Approximate values from a learned model for materials that may not exist (not simulated directly)

Compound & Space group & System & Theory & Remark & Result \\
\hline
Se$_{24}$H$_{36}$F$_{3}$NO$_{2}$ & #1 & - & ML-r2SCAN+rVV10 & - & estimated E$_{g}$ 1.70 eV \\
CoZr$_{2}$S$_{2}$ & #166 & - & ML-r2SCAN & - & enthalpy of formation -1.24 eV per atom \\
MgTiO3 & I4/mcm & (101) surface, from the bulk band edges & ML-HSE06 & - & VBM depth below vacuum 7.74 eV \\
ZnH$_{5}$C$_{5}$SeO$_{2}$F$_{11}$ & #2 & - & ML-r2SCAN+rVV10 & - & enthalpy of formation -1.31 eV per atom \\
interface of In$_{0.125}$Al$_{0.25}$Ga$_{0.625}$Sb with GaSb, coherently strained to (110)-oriented Al$_{0.9375}$Ga$_{0.0625}$Sb & - & - & ML-HSE06 + spin-orbit coupling & this method failed a lab check & VBM of In$_{0.125}$Al$_{0.25}$Ga$_{0.625}$Sb relative to GaSb -0.11 eV \\
Hg$_{7}$FeInGa$_{15}$O$_{32}$ & #160 & - & ML-HSE06 & - & estimated E$_{g}$ 0.51 eV \\
amorphous Hf61B29Ta10 oxide & - & - & ML-r2SCAN with HSE06's shift & a learned potential made the glass; this method failed a lab check & estimated optical gap E$_{opt}$ from Tauc extrapolation 5.21 eV \\
Mn$_{10}$Ga$_{6}$B$_{3}$W$_{2}$ & #123 & - & ML-r2SCAN & - & plasma frequency ω$_{p}$ 2.54 eV \\
LaMg$_{2}$ & #227 & - & ML-r2SCAN, from the Fermi surface & - & average plasma frequency ω$_{p}$ 3.34 eV \\
MgCo$_{12}$In$_{3}$B$_{2}$ & #115 & - & ML-r2SCAN & - & G 56 GPa \\
In0.6875Ga0.3125As/In0.1875Al0.0625Ga0.75As on InP(110) & - & - & ML-HSE06 + spin-orbit coupling & this method failed a lab check & VBM of In$_{0.6875}$Ga$_{0.3125}$As relative to In$_{0.1875}$Al$_{0.0625}$Ga$_{0.75}$As 0.02 eV \\
Ca$_{2}$(OH)$_{3}$Cl & #11 & - & ML-r2SCAN+rVV10 and HSE06 & - & ε(0) 8.2 \\
amorphous Ti0.9La0.1O1.95 on monolayer WSe2 & - & - & ML-r2SCAN with hybrid band edges & a learned potential made the glass; this method failed a lab check & conduction band discontinuity (barrier for electrons) -0.11 eV \\
SrY2Te3 & Immm & - & ML-r2SCAN+rVV10 & - & G 28.2 GPa \\
ZrPtCu & #62 & interstitial platinum diffusion, path: the easiest & ML-r2SCAN on a learned potential's paths & - & E$_{mig}$ 0.79 eV \\
Y$_{2}$CoGeO$_{6}$ & #14 & - & ML-r2SCAN+U & - & electron effective mass 11.4 m₀ \\
(101) Na$_{2}$Mg$_{2}$NiH$_{6}$ surface & #62 & from the bulk band edges & ML-HSE06 & - & VBM depth below vacuum 3.37 eV \\
MgSnMoS$_{6}$ & #102 & - & ML-r2SCAN & - & electron effective mass 0.64 m₀ \\
crystalline Nb3TaC4 on amorphous HfO2 & - & - & ML-r2SCAN & a learned potential made the glass & ideal work of separation with unrelaxed surfaces 1.69 J/m2 \\
amorphous La72Si28 oxide & - & - & an ML model of a learned potential & - & density 5.39 g/cc \\
Ga$_{2}$SnO$_{4}$ & #40 & - & ML-r2SCAN & - & electron effective mass 1.07 m₀ \\
amorphous P$_{0.48}$Ta$_{0.35}$Al$_{0.1}$Sr$_{0.07}$O$_{x}$ & - & - & ML-r2SCAN & a learned potential made the glass & static dielectric constant 8.9 \\
film of Mo$_{3}$Si on InGaP$_{2}$(110) & - & - & ML-r2SCAN & - & interface energy 1.31 J/m2 \\
Ta(110) on OsO2(110) (rutile structure) & - & - & ML-r2SCAN+rVV10 & this method failed a lab check & work of separation (WoS) 4.87 J/m2 \\